1. ThCr2Si2-type PuCo2Si2: ML-PBEsol size of the spin polarisation at Fermi level 0.0 %